{"formula": "Na8HfAs2Ir2O17", "sg": "P-31c, no. 163", "xc": "ML-HSE06", "estimated VBM–CBM gap [eV]": 1.41}
{"formula": "La19MgCd12HgPd39", "sg": "P63/mmc, no. 194", "xc": "ML-r2SCAN", "estimated VBM–CBM gap [eV]": 0.00}